Rough figures, taken from calculations and perturbed at random.

Modelling an Au2Bi contact to 6H-SiC (000-1) (remark: this method failed its lab check) with approximate r2SCAN with HSE06 band edges, one finds that the Schottky barrier Φ_p is 2.07 eV.
Using approximate r2SCAN+rVV10 with HSE06 band edges, we find that the Schottky barrier Φ_p for the D03 LaMg3 (110)/rhombohedral Sb2Te3 (0001) contact (remark: this method failed a lab check: a barrier's change between two metals on one substrate) is about 0.2 eV.
Going by approximate r2SCAN+rVV10 with HSE06 band edges, the Schottky barrier Φ_p for the L12 NbRh3 (110)/monoclinic Al2O3 (100) contact (remark: this method failed a lab check: a barrier's change between two metals on one substrate) should be about 4.6 eV.
System: the tetragonal Cr5B3 (112)/cubic PbS (111) contact (remark: this method failed a lab check: a barrier's change between two metals on one substrate); functional: approximate r2SCAN+rVV10 with HSE06 band edges; Schottky barrier Φ_p: about 0.9 eV.
